Surrogate-model predictions

Compound	Theory	Remark	Work of separation [J m⁻²]
Pmc2₁ InGaN₂ (010) [wurtzite (10-10)] with a P4/nmm CuMnAs (001) overlayer	ML-estimated r2SCAN+rVV10	this method failed a lab check: work of separation	2.3